Estimated by a model fitted to DFT

Calculations on the ErAs(100) (Fm3̄m)/HgCdTe₂(001) (P4̄m2) [zincblende (100)] interface with ML-estimated r2SCAN+rVV10 (remark: this method failed a lab check: work of separation) yield a work of separation of 0.6 J/m².
With ML-estimated r2SCAN+rVV10, we obtain for Pb(111) on Ti5Si3(10−10) (Mn5Si3 structure) (remark: this method has passed no lab check, and failed one on pairs that react) a work of separation of 1.6 J/m².
With ML-estimated r2SCAN+rVV10, we obtain for the Bi(0001) (R3̄m)/PtTe₂(0001) (P3̄m1) interface a work of separation of 0.4 J/m².
With ML-estimated r2SCAN+rVV10, we obtain for P6/mmm ZrB2(10-11) on Fm-3m NiO(100) (remark: this method failed a lab check: work of separation) a work of separation of 1.9 J/m².
Calculations on Fm-3m LaMg3(110) on P21/c Ba2TiO4(10-1) with ML-estimated r2SCAN+rVV10 (remark: this method failed a lab check: work of separation) yield a work of separation of 1.3 J/m².
With ML-estimated r2SCAN+rVV10, we obtain for the YGa₂(0001) (P6/mmm)/CaSO₄(001) (Cmcm) interface (remark: this method failed a lab check: work of separation) a work of separation of 0.7 J/m².
Calculations on the LaSn₃(100) (Pm3̄m)/NaCl(100) (Fm3̄m) interface with ML-estimated r2SCAN+rVV10 (remark: this method failed a lab check: work of separation) yield a work of separation of 0.4 J/m².
With ML-estimated r2SCAN+rVV10, we obtain for the Bi(0001) (R3̄m)/TiGa₃(001) (I4/mmm) interface a work of separation of 1.1 J/m².